# Output of a DFT surrogate for materials that may not exist (not simulated directly)

[ML-PBEsol] (1 0 3)-oriented BaCa2Zn surface (space group P4mm, tetragonal): vacuum work function = 2.8 eV